formula, symmetry, method, E_f [eV atom⁻¹]
Mn2Pd, "Cmcm, #63", ML-r²SCAN, -0.3